Neural-network predictions for possibly hypothetical materials (not first-principles results):

crystal, functional, interfacial energy γ [J m⁻²]
TiAl₃/InP(001), ML-r2SCAN meta-GGA, 0.73
ScNi/AlGaN₂(000-1), ML-r2SCAN meta-GGA, -0.55
ScRh/BeTe(110), ML-r2SCAN meta-GGA, 0.37
Y₂In/InAs(110), ML-r2SCAN meta-GGA, -1.72